Machine-learning estimates, not calculations

ML-estimated HSE06 gives Re_Si bound to a nearest-neighbour Si vacancy in charge state +3 in SiC (3C) a migration enthalpy of 5.82 eV.
estimated HSE06 gives an extra Cu atom between lattice sites adjacent to one Fe atom in place of a host Hf atom in monoclinic HfO2 (remark: shallow levels aren't counted) a depth of the +2/+1 level below the CBM of 4.88 eV.